Compound & Symmetry & Theory & Remark & Estimated band gap E$_g$ [eV] \\
\hline
K$_2$PbHgO$_4$ (potassium lead mercury oxide) & P2/m, monoclinic & ML-hybrid DFT (HSE06) & - & 1.40 \\
ordered K$_2$Ca$_2$Sn$_{0.5}$Ge$_{1.5}$S$_2$O$_5$ & P2$_1$/m, monoclinic & ML-hybrid DFT (HSE06) & - & 3.89 \\
AgBiCu$_{15}$Ga$_8$In$_7$Te$_{32}$ & P1, triclinic & ML-HSEsol & - & 0.93 \\
NaAgGaSi$_4$O$_{10}$H & P$\bar{1}$, triclinic & ML-hybrid DFT (HSE06) & - & 4.58 \\
In$_2$CrSe$_4$ (indium chromium selenide) & Fd$\bar{3}$m, cubic & ML-hybrid DFT (HSE06) & - & 0.00 \\
ordered CuTe$_{0.75}$S$_{0.25}$ & Pmn2$_1$, orthorhombic & ML-hybrid DFT (HSE06) & - & 0.00 \\
LiMgCrF$_6$ (lithium magnesium chromium fluoride) & P$\bar{3}$1c, trigonal & ML-hybrid DFT (HSE06) & - & 5.96 \\
PbMg39O40 & Fmmm & ML-hybrid DFT (HSE06) & - & 3.84 \\
LaAg$_2$F$_{11}$ (lanthanum silver fluoride) & Ibam, orthorhombic & ML-hybrid DFT (HSE06) & - & 1.94 \\
calcium zirconate & I4/m, tetragonal & ML-hybrid DFT (HSE06) & - & 5.39 \\
V$_4$Fe$_3$P$_4$O$_{24}$ & I$\bar{4}$, tetragonal & ML-hybrid DFT (HSE06) & - & 2.23 \\
TlScVCl$_6$ (thallium scandium vanadium chloride) & P$\bar{3}$1c, trigonal & ML-hybrid DFT (HSE06) & - & 3.39 \\
BaLu$_3$Cu$_2$O$_4$F$_9$ & P1, triclinic & ML-HSEsol & - & 2.32 \\
LiGd(CO$_3$)$_2$ & C2/c, monoclinic & ML-hybrid DFT (HSE06) & - & 6.50 \\
Bi$_3$AuO$_6$ (bismuth gold oxide) & P2/m, monoclinic & ML-hybrid DFT (HSE06) & - & 2.14 \\
Ca$_3$MgO$_4$ (calcium magnesium oxide) & P2$_1$, monoclinic & ML-hybrid DFT (HSE06) & - & 5.09 \\
LaSnOMn$_2$ & P4/nmm, tetragonal & ML-hybrid DFT (HSE06) & - & 0.00 \\
Gd$_3$Tl$_9$SiMo$_2$O$_{23}$ & C2/c, monoclinic & ML-hybrid DFT (HSE06) & - & 1.39 \\
GaFeAgGe (gallium iron silver germanide) & P2$_1$/c, monoclinic & ML-hybrid DFT (HSE06) & - & 0.00 \\
OsSbO$_4$ & P2$_1$/m, monoclinic & ML-GW (G0W0 from r2SCAN) & - & 1.37 \\
Zn2Ge2AsP3 & C2 & ML-HSE06 with spin-orbit coupling & - & 1.72 \\
GaTaO$_3$ClF & P3, trigonal & ML-hybrid DFT (HSE06) & - & 5.18 \\
Sr$_3$Co$_2$O$_3$N$_2$ & R3m, rhombohedral & ML-HSE06+D3 & - & 2.26 \\
Rb$_3$LaSc$_2$O$_6$ (rubidium lanthanum scandium oxide) & P6$_3$/mmc, hexagonal & ML-hybrid DFT (HSE06) & - & 4.54 \\
TmSi16PTe30 & P1, #1 & ML-hybrid DFT (HSE06) & 4f levels left out & 1.23 \\
Rb$_6$Pm$_2$Al$_4$As$_6$O$_3$ & P2$_1$, monoclinic & ML-hybrid DFT (HSE06) & 4f levels left out & 2.01 \\
ordered Zn$_{0.6}$Hg$_{0.4}$InTe & Pmmm, orthorhombic & ML-hybrid DFT (HSE06) & - & 0.00 \\
IrBa(PO4)2 & P-1 & ML-hybrid DFT (HSE06) & - & 1.62 \\
Zn$_4$Ta$_2$O$_9$ (zinc tantalum oxide) & P$\bar{3}$c1, trigonal & ML-hybrid DFT (HSE06) & - & 4.83 \\
MgLu$_2$SbO$_6$ & R3, rhombohedral & ML-hybrid DFT (HSE06) & - & 2.32 \\
iridium diarsenide & C2/c, monoclinic & ML-hybrid DFT (HSE06) & - & 0.96 \\
C2H6N4S2 & C2/c & ML-hybrid DFT (HSE06) & - & 4.31 \\